Estimates from a network trained on simulations for known or invented materials

crystal  space group  method  lowest principal unscreened plasma frequency [eV]
La-Cu-Tl compound La2Cu2Tl  P4/mbm  ML-DFT (r2SCAN)  3.1
Sr-Sc-Ni-Pt compound Sr3Sc12Ni54Pt10  R-3  ML-DFT (r2SCAN)  2.0